Estimates, from a fitted model

For each compound: ML-estimated electrical resistivity [μΩ·cm]; ML-estimated modulus of elasticity [gigapascals]; ML-estimated enthalpy of formation ΔH_f [eV/atom]
Au2Pb0.932Si0.019, 39.4 60 -0.02
Ge8 Nb11, 110 250 -0.51
CeSi3Se, 123 120 -0.83
LaMn0.75Bi0.25, 311 49 -0.33
Rh2 Sc1 Sn1, 26.1 180 -0.96
As1 Sn1 W1, 154 190 0.00
Al2 Ba1 C1 Ni2, 68 120 -0.38
Ca3 Sc4, 29.5 40 -0.03
Ga13V1.94Pt0.06, 56 110 -0.14
Hf1 N4 Ta1 Ti1 Zr1, 43.4 420 -1.73
CeAl1.36Si0.64, 91 120 -0.68
B6 Li1, 19.9 310 -0.25
Co2 Cu1 Se4, 272 80 -0.38
Hf0.8Zr0.2V2, 77 78 -0.08
O1 Tb1 Tl1, 67 68 -2.16
B10 Eu1, 218 330 -0.38